Output of a DFT surrogate (not simulated directly)

When K(110) on Si-ended La2SiO5(010) (X1 oxyorthosilicate structure) is calculated with ML-r2SCAN+rVV10 with HSE06 band edges, the Φ_Bn is 1.03 eV.

We ran ML-r2SCAN+rVV10 with HSE06 band edges on CuAu (101)/ZnF₂ (100) and found that its Φ_Bn is 1.44 eV.

When Pb (001)/TiO2-ended SrTiO₃ (001) is calculated with ML-r2SCAN+rVV10 with HSE06 band edges, the Φ_Bn is 0.30 eV.

When Pd (001)/brookite-structured TiO₂ (001) is calculated with ML-r2SCAN+rVV10 with HSE06 band edges, the Φ_Bn is 1.03 eV.

When CuAu (101)/MgO (110) is calculated with ML-r2SCAN+rVV10 with HSE06 band edges, the Φ_Bn is 3.45 eV.

We ran ML-r2SCAN+rVV10 with HSE06 band edges on Zn (0001)/ThO₂ (110) and found that its Φ_Bn is 2.75 eV.

We ran ML-r2SCAN+rVV10 with HSE06 band edges on Al (111)/Sc₂Si₂O₇ (110) and found that its Φ_Bn is 1.36 eV.

When Ti(0001) on ZrSiO4(101) (zircon structure) is calculated with ML-r2SCAN+rVV10 with HSE06 band edges, the Φ_Bn is 1.78 eV.

When Ga (010)/YOF (0001) is calculated with ML-r2SCAN+rVV10 with HSE06 band edges, the Φ_Bn is 3.15 eV.

When Cu(111) on Si3N4(10−10) (β-silicon nitride structure) is calculated with ML-r2SCAN+rVV10 with HSE06 band edges, the Φ_Bn is 3.70 eV.

We ran ML-r2SCAN+rVV10 with HSE06 band edges on CuPd(110) on LiGaO2(100) (β-NaFeO2 structure) and found that its Φ_Bn is 2.16 eV.

We ran ML-r2SCAN+rVV10 with HSE06 band edges on W(110) on Li3PO4(010) (lithiophosphate structure) and found that its Φ_Bn is 3.84 eV.